Surrogate-model predictions

| compound | symmetry | case | method | result |
|---|---|---|---|---|
| ZnTe | F-43m | Mo on Zn's site next to interstitial Mn | surrogate HSE06 | complex binding energy (energy released on pairing) for (Mo_Zn-Mn_i)⁻ formed from Mo_Zn⁻ + Mn_i⁰ 0.63 eV |
| hafnon (hafnium silicate) | - | complex of hafnium-site lanthanum and a hafnium monovacancy (La_Hf–V_Hf) | estimated HSE06 | complex binding energy (energy released on pairing) for (La_Hf-V_Hf)⁺ formed from La_Hf⁻ + V_Hf²⁺ 0.93 eV |
| 2H-tungsten diselenide | - | complex of tungsten-site lanthanum and tungsten-site rhenium (La_W–Re_W) | surrogate HSE06 | complex binding energy (energy released on pairing) for neutral pair from neutral constituents 1.31 eV |
| 3C-silicon carbide | - | complex of silicon-site oxygen and carbon-site sulfur (O_Si–S_C) | ML-HSE06 | complex binding energy (energy released on pairing) for (O_Si-S_C)⁰ formed from O_Si⁰ + S_C²⁺ + 2 e⁻ 2.47 eV |
| baddeleyite (zirconium dioxide) | - | complex of zirconium-site indium and zirconium-site silicon (In_Zr–Si_Zr) | ML-predicted HSE06 | complex binding energy (energy released on pairing) for (In_Zr-Si_Zr)³⁻ formed from In_Zr⁻ + Si_Zr²⁻ -0.1 eV |
| α-Al2O3 | R-3c | Li on Al's site next to interstitial Be | ML-predicted HSE06 | complex binding energy (energy released on pairing) for Fermi level at the conduction band minimum 0.35 eV |
| α-SnO | P4/nmm | Ge on Sn's site next to P on O's site | ML-predicted HSE06 | complex binding energy (energy released on pairing) for neutral pair from neutral constituents 0.47 eV |
| diamond cubic silicon | - | complex of cobalt at an interstitial site and lithium at an interstitial site (Co_i–Li_i) | ML-HSE06 | complex binding energy (energy released on pairing) for (Co_i-Li_i)⁰ formed from Co_i⁰ + Li_i⁺ + e⁻ 0.27 eV |
| wurtzite gallium nitride | P63mc, hexagonal | complex of gallium-site sodium and a nitrogen monovacancy (Na_Ga–V_N) | surrogate HSE06 | complex binding energy (energy released on pairing) for Fermi level at the conduction band minimum 1.98 eV |
| ZB indium phosphide | - | complex of indium-site tin and lithium at an interstitial site (Sn_In–Li_i) | estimated HSE06 | complex binding energy (energy released on pairing) for (Sn_In-Li_i)⁰ formed from Sn_In⁺ + Li_i⁺ + 2 e⁻ -0.3 eV |
| quartz-type germania | - | complex of oxygen-site nitrogen and germanium-site zirconium (N_O–Zr_Ge) | ML-predicted HSE06 | complex binding energy (energy released on pairing) for (N_O-Zr_Ge)⁰ formed from N_O⁰ + Zr_Ge⁰ -0.33 eV |
| B4 zinc oxide | - | complex of zinc-site yttrium and nickel at an interstitial site (Y_Zn–Ni_i) | estimated HSE06 | complex binding energy (energy released on pairing) for Fermi level in the middle of the gap -0.49 eV |
| zinc-blende SiGe | - | complex of germanium-site sulfur and copper at an interstitial site (S_Ge–Cu_i), alloy with ordered site occupancy | surrogate HSE06 | complex binding energy (energy released on pairing) for (S_Ge-Cu_i)⁺ formed from S_Ge⁰ + Cu_i⁺ 1.06 eV |
| hexagonal La2O3 | P-3m1 | In on La's site next to interstitial N | estimated HSE06 | complex binding energy (energy released on pairing) for (In_La-N_i)³⁻ formed from In_La²⁻ + N_i⁻ 0.24 eV |
| cubic BAs | F-43m | Si on B's site next to W on B's site | ML-predicted HSE06 | complex binding energy (energy released on pairing) for (Si_B-W_B)⁰ formed from Si_B⁺ + W_B⁰ + e⁻ 0.29 eV |
| monoclinic gallium(III) oxide | - | complex of gallium-site molybdenum and a gallium interstitial (Mo_Ga–Ga_i) | ML-HSE06 | complex binding energy (energy released on pairing) for (Mo_Ga-Ga_i)⁴⁺ formed from Mo_Ga⁺ + Ga_i³⁺ -0.78 eV |